Estimated by a model fitted to DFT

Calculations on an Al–Be defect pair (Al_{Ga}–Be_{In}) in IGZO (InGaZnO₄) [P2/m] (ordered mixed crystal) with estimated HSE06 yield a binding energy (positive if they attract) (Al_Ga(0) + Be_In(+1) → Al_Ga–Be_In(+1)) of 0.04 eV. With ML-predicted HSE06, we obtain for a Ge–O defect pair (Ge_{C}–O_{C}) in 4H-silicon carbide [P6₃mc] a binding energy (positive if they attract) (Fermi level at mid-gap) of 0.28 eV.